However they are worded, all statements below give machine-learned estimates of the named method's results, not calculations or measurements. Some random noise has been added.

Density functional theory with ML-r2SCAN puts the interfacial segregation energy (energy at the preferred interface site, taking the semiconductor interior as zero) for the W interstitial at the boundary between Ge(001) and a film of NiSb (remark: an idealized interface) at about -2.6 eV.
Within the ML-r2SCAN approximation, the segregation energy for Sn at a site normally held by Si at the plane of contact between Gd3Si5 (AlB2 type with ordered vacancies) and Si(110) (remark: an idealized interface) takes the value about -0.3 eV.
System: hexagonal La2O3 with the La monovacancy sitting right next to substitutional Se on the O site; functional: ML-HSE06; binding energy (cost of moving the two defects far apart, all species neutral): 0.7 eV.
Q: What is the ML-HSE06 association energy (energy released on pairing, with all species neutral) for the C_N substitutional defect and an interstitial Nb atom side by side in wurtzite AlN? A: 5.8 eV.
The ML-r2SCAN functional places the interface segregation energy (lowest-energy interface site minus semiconductor bulk site) for amorphous Zr0.7La0.3O1.85 on Si(001) with Sc at an interstitial site at the interface (remark: an idealized interface; a learned potential made the glass) at -3.3 eV.
This section concerns a vacant site bordered by one B and one Be in substitutional positions in silicon, whose overall cluster binding energy (all species neutral, positive when more stable than the fully separated parts) in ML-HSE06 is about 2.5 eV.
